Predictions of a model fitted to DFT for known or invented materials:

Q: What does ML-DFT (r2SCAN) give for neutral V_N in Hf2AlN (P6_3/mmc, hexagonal) (μ_N at the N-rich limit)?
A: The defect formation enthalpy ΔHf is 4.6 eV.

Task: estimate the ML-r2SCAN+rVV10 result for neutral V_B in InBS3 (Cm, monoclinic) (μ_B at the B-rich limit).
Answer: defect formation enthalpy ΔHf 2.8 eV

Q: What does ML-DFT (r2SCAN) give for neutral V_O in SrLaGaMnO6 (R3, rhombohedral) (μ_O at the O-rich limit)?
A: The defect formation enthalpy ΔHf is 3.5 eV.

Task: estimate the ML-r2SCAN+rVV10 result for neutral V_Y in YAlSe3 (P2_1/c, monoclinic) (μ_Y at the Y-rich limit).
Answer: defect formation enthalpy ΔHf 7.6 eV

Task: estimate the ML-r2SCAN+U result for neutral V_O in CaCuO2 (Cmcm, orthorhombic) (μ_O at the O-rich limit).
Answer: defect formation enthalpy ΔHf 2.9 eV

Q: What does ML-DFT (r2SCAN) give for neutral V_Sc in Sc2ZrS3 (P6_3/mmc, hexagonal) (μ_Sc at the Sc-rich limit)?
A: The defect formation enthalpy ΔHf is 1.6 eV.

Task: estimate the ML-DFT (r2SCAN) result for a neutral Se vacancy in K4Li3Se2 (P-3m1) (Se-rich).
Answer: defect formation enthalpy ΔHf 4.5 eV

Q: What does ML-DFT (r2SCAN) give for neutral V_P in barium phosphate (P2_1/c, monoclinic) (μ_P at the P-rich limit)?
A: The defect formation enthalpy ΔHf is 12.5 eV.

Task: estimate the ML-r2SCAN+U result for neutral Vac_O in Ba2V6O13 (C2/m, monoclinic) (μ_O at the O-rich limit).
Answer: defect formation enthalpy ΔHf 4.3 eV

Task: estimate the ML-DFT (r2SCAN) result for neutral V_Dy in Dy2Pd2Pb (P4/mbm, tetragonal) (μ_Dy at the Dy-rich limit).
Answer: defect formation enthalpy ΔHf 3.3 eV

Q: What does ML-DFT (r2SCAN) give for neutral V_Ga in HGaS2 (I-42d, tetragonal) (μ_Ga at the Ga-rich limit)?
A: The defect formation enthalpy ΔHf is 4.4 eV.

Task: estimate the ML-DFT (r2SCAN) result for neutral V_N in Ce9Re2Au3N4 (I4/mcm, tetragonal) (μ_N at the N-rich limit).
Answer: defect formation enthalpy ΔHf 3.4 eV